Values estimated by a neural network for materials that may not exist (not calculations)

[ML-HSE06] AsKO₁₁W₂Zn₂ (Cm) (remark: without LO-TO splitting): ω_max(Γ) = 966 1/cm
[ML-r²SCAN+rVV10] Dy₂O₂Te (R3̄m) (remark: without LO-TO splitting): ω_max(Γ) = 470 1/cm
[ML-HSE06] HgSi2O5 (Cmcm) (remark: without LO-TO splitting): ω_max(Γ) = 1121 1/cm
[ML-r2SCAN] Ce₃Cu₆S₁₄Se₁₀Tl₆ (P1̄) (remark: without LO-TO splitting): ω_max(Γ) = 414 1/cm
[ML-r²SCAN+U] Bi₂NiO₆Si (P2) (remark: without LO-TO splitting): ω_max(Γ) = 891 1/cm
[ML-r²SCAN+rVV10] C₁₀H₆GaN₆NaO₈ (P1̄) (remark: without LO-TO splitting): ω_max(Γ) = 3275 1/cm
[ML-r2SCAN] MnPtCu4 (Cm) (remark: without LO-TO splitting): ω_max(Γ) = 257 1/cm
[ML-r2SCAN] AlLa₃O₆ (R3̄) (remark: without LO-TO splitting): ω_max(Γ) = 629 1/cm
[ML-r2SCAN] AgC₄Mg₃O₁₂ (C2) (remark: without LO-TO splitting): ω_max(Γ) = 1527 1/cm
[ML-r²SCAN+U] GeMnN₂O₆ (R3̄) (remark: without LO-TO splitting): ω_max(Γ) = 1368 1/cm
[ML-r2SCAN] Bi5O7I (Ibca) (remark: without LO-TO splitting): ω_max(Γ) = 639 1/cm
[ML-r²SCAN+rVV10] Ba₂PbS₄ (P1̄) (remark: without LO-TO splitting): ω_max(Γ) = 356 1/cm
[ML-r2SCAN] ordered Mg₀.₅Cd₀.₅GeAs₂ (I4̄) (remark: without LO-TO splitting): ω_max(Γ) = 300 1/cm
[ML-r²SCAN+rVV10] AsKSTe (Cc) (remark: without LO-TO splitting): ω_max(Γ) = 347 1/cm
[ML-r²SCAN+rVV10] MgTe₂Tl₂ (Pc) (remark: without LO-TO splitting): ω_max(Γ) = 264 1/cm
[ML-r2SCAN] Al₂MgP₄Sn (I4̄) (remark: without LO-TO splitting): ω_max(Γ) = 427 1/cm
[ML-r²SCAN+rVV10] Mn2InTiTe5 (P3m1) (remark: without LO-TO splitting): ω_max(Γ) = 237 1/cm
[ML-r²SCAN+rVV10] S₄Se₂W₃ (P4̄m2) (remark: without LO-TO splitting): ω_max(Γ) = 444 1/cm
[ML-r²SCANh] H₂₃C₃₁I₃N₄O₂ (P1̄) (remark: without LO-TO splitting): ω_max(Γ) = 3398 1/cm
[ML-r2SCAN] Ca₂NbNdO₆ (Pc) (remark: without LO-TO splitting): ω_max(Γ) = 749 1/cm
[ML-r²SCAN+rVV10] AcCs₈Pr₇S₁₄Se₂ (R3̄m) (remark: without LO-TO splitting): ω_max(Γ) = 278 1/cm
[ML-r2SCAN] Cl₂O₅Sr₆ (R3̄m) (remark: without LO-TO splitting): ω_max(Γ) = 451 1/cm
[ML-r²SCAN+rVV10] AsBi₆CeS₃Te (C2) (remark: without LO-TO splitting): ω_max(Γ) = 250 1/cm
[ML-r2SCAN] Ag₄AlBi₃Se₈ (P1) (remark: without LO-TO splitting): ω_max(Γ) = 335 1/cm
[ML-r²SCAN+U+rVV10] Mn3GaPdO8 (I-42m) (remark: without LO-TO splitting): ω_max(Γ) = 703 1/cm
[ML-r²SCAN+U] ordered Ba₀.₅Sr₀.₅LiFeF₆ (P1̄) (remark: without LO-TO splitting): ω_max(Γ) = 583 1/cm
[ML-r2SCAN] O₆RhSrTe (P3̄1c) (remark: without LO-TO splitting): ω_max(Γ) = 693 1/cm
[ML-r²SCANh] AgLuSe₄Si (I4/mmm) (remark: without LO-TO splitting): ω_max(Γ) = 445 1/cm
[ML-r²SCANh] Li2InGaS4 (I-42m) (remark: without LO-TO splitting): ω_max(Γ) = 398 1/cm
[ML-r2SCAN] CaSc4Sb2O12 (I4/m) (remark: without LO-TO splitting): ω_max(Γ) = 740 1/cm
[ML-r2SCAN] Ba₃O₅SSc₂ (P4/mmm) (remark: without LO-TO splitting): ω_max(Γ) = 712 1/cm
[ML-r²SCAN+U] Y2MoO6 (C2/c) (remark: without LO-TO splitting): ω_max(Γ) = 884 1/cm